largely disordered BeMo on amorphous HfO2 / ML-DFT (r2SCAN) (remark: a learned potential made the glass; this method failed a lab check) / eWF: 3.9 eV
IrLu gate electrode on a-ZrO2 / ML-DFT (r2SCAN) (remark: a learned potential made the glass; this method failed a lab check) / eWF: 3.7 eV
Au3Ta gate electrode on a-Al2O3, interfacial oxygen 4.5 nm⁻² / ML-DFT (r2SCAN) (remark: a learned potential made the glass; this method failed a lab check) / eWF: 5.4 eV
Pd3Ni gate electrode on a-HfO2 / ML-DFT (r2SCAN) (remark: a learned potential made the glass; this method failed a lab check) / eWF: 4.8 eV
CdPt gate electrode on a-Al2O3 / ML-DFT (r2SCAN) (remark: a learned potential made the glass; this method failed a lab check) / eWF: 4.4 eV
Mn3Ir gate electrode on a-HfSiO4, interfacial oxygen 2 nm⁻² / ML-DFT (r2SCAN) (remark: a learned potential made the glass; this method failed a lab check) / eWF: 4.8 eV
Nb3Cu on amorphous HfO2 with 4.5 O/nm² between them / ML-DFT (r2SCAN) (remark: a learned potential made the glass; this method failed a lab check) / eWF: 4.1 eV
Y3Sr gate electrode on a-HfO2 / ML-DFT (r2SCAN) (remark: a learned potential made the glass; this method failed a lab check) / eWF: 3.2 eV
Bi3Ni gate electrode on a-HfSiO4 / ML-DFT (r2SCAN) (remark: a learned potential made the glass; this method failed a lab check) / eWF: 4.4 eV
crystalline Cr3Pt gate electrode on a-ZrO2 / ML-DFT (r2SCAN) (remark: a learned potential made the glass; this method failed a lab check) / eWF: 4.2 eV
Cr3Mo on amorphous HfSiO4 / ML-DFT (r2SCAN) (remark: a learned potential made the glass; this method failed a lab check) / eWF: 4.2 eV
crystalline InHf on amorphous HfO2 / ML-DFT (r2SCAN) (remark: a learned potential made the glass; this method failed a lab check) / eWF: 3.6 eV
largely disordered Ti3Tl gate electrode on a-Al2O3, interfacial oxygen 4.5 nm⁻² / ML-DFT (r2SCAN) (remark: a learned potential made the glass; this method failed a lab check) / eWF: 3.8 eV
CdGa gate electrode on a-Al2O3, interfacial oxygen 2 nm⁻² / ML-DFT (r2SCAN) (remark: a learned potential made the glass; this method failed a lab check) / eWF: 4.5 eV
crystalline WAlN2 gate electrode on a-SiO2 / ML-DFT (r2SCAN) (remark: a learned potential made the glass; this method failed a lab check) / eWF: 4.0 eV
Ta3W gate electrode on a-Al2O3 / ML-DFT (r2SCAN) (remark: a learned potential made the glass; this method failed a lab check) / eWF: 3.9 eV